ML-DFT-r2SCAN predicts that La2Si3Te5Se4 (space group P2_1/m) has an estimated energy gap of 1.31 eV.
ML-r2SCAN+rVV10 with HSE06 band edges gives W(110) on C(110) (diamond structure) an electron barrier height of 4.09 eV.
ML-RPBE gives a (001)-oriented Sn3AgNb2 surface (space group Cmmm) a DFT (RPBE) adsorption energy for O* of -0.21 eV.
ML-DFT-HSE06 gives Sr3LaO4 (space group P21/m) an estimated energy gap of 0.00 eV.
ML-DFT-r2SCAN predicts that Cu4Zr3Mg2O9 (space group P4/mmm) has a ΔH_f of -2.36 eV per atom.
ML-r2SCAN+rVV10 predicts that S48As29Ge23 glass (remark: a learned potential made the glass) has an E of 21.8 GPa.
ML-r2SCAN+rVV10 gives a (20-1)-oriented AlGa2SbS3 surface (space group Cm) a specific surface energy of 0.58 J m-2.
ML-r2SCAN and HSE06 gives BiLaLi2Te (space group R-3m) an ε_s of 16.4.
ML-r2SCAN+rVV10 gives Si2RuSe6 (space group Pm) a ΔH_f of -0.43 eV per atom.
ML-r2SCAN+rVV10 predicts that the (0001) surface of Ca3Ga2S4 (space group P-3m1) has an ionisation energy of 5.61 eV.
ML-r2SCAN+rVV10 with HSE06 band edges predicts that Al(100) on Gd3NbO7(010) (remark: this method failed a lab check; 4f levels left out) has an electron barrier height of 0.95 eV.
ML-r2SCAN+rVV10 with HSE06 band edges predicts that single-layer MoSSe (Se side down) contacted by NiTe2 (remark: this method failed a lab check) has an electron barrier height of 0.96 eV.
ML-HSE06 with spin–orbit coupling predicts that In0.875Al0.125As/In0.8125Ga0.1875As0.6875P0.3125 on GaSb(001) (remark: this method failed a lab check) has a VBO (In0.875Al0.125As relative to In0.8125Ga0.1875As0.6875P0.3125) of -0.04 eV.
ML-DFT-r2SCAN gives a (01-2)-oriented K2Te3O7 surface (space group P-1) a specific surface energy of 0.23 J m-2.
ML-DFT-r2SCAN predicts that the (110) surface of Si (space group Pbam) has an ionisation energy of 5.05 eV.
ML-DFT-r2SCAN gives PbCuCa (space group P6/mmm) a room-temperature resistivity of 23.1 μΩ-cm.
an ML model of a dielectric-dependent hybrid with spin–orbit coupling predicts that the junction between β-(Al0.125Ga0.875)2O3 and β-Al1.25In0.25Ga0.5O3, strained to β-Al0.5In0.25Ga1.25O3 (010) (remark: this method failed a lab check) has a CBO (β-Al1.25In0.25Ga0.5O3 relative to β-Al0.25Ga1.75O3) of 0.50 eV.
ML-DD-RSH-CAM gives B on Se's site in SiSe2 (space group P21/c) (remark: further charges may be stable) a (0/-) CTL above the VBM of 2.13 eV.
ML-r2SCAN+rVV10 with HSE06 band edges gives Cu(100) on TiO2(101) [I4_1/amd], lattice match 2 (remark: this method failed a lab check) an electron barrier height of 0.13 eV.
an ML model of the study of a defect (r2SCAN, against HSE06's band edges) predicts that a Ni atom occupying a Ga lattice site (NiGa) in Y3Ga5O12 garnet (remark: further charges may be stable) has a ΔE_f of the defect at midgap under optimal growth conditions for its formation of 0.36 eV.
ML-DFT-r2SCAN predicts that a (121)-oriented Be2Mo3B2 surface (space group Immm) has a specific surface energy of 3.07 J m-2.
ML-DFT-r2SCAN gives Sm4S7 (space group P-4m2) a ΔH_f of -2.18 eV per atom.
an ML model of the study of a defect (r2SCAN+rVV10, against HSE06's band edges) gives a H interstitial defect (H(i)) in Zr2O2SeS (space group P2_1) (remark: further charges may be stable) a ΔE_f of the defect at midgap under optimal growth conditions for its formation of 1.52 eV.
ML-DFT-r2SCAN predicts that Ga3Mo2La2 (space group C2/m) has a ΔH_f of -0.31 eV per atom.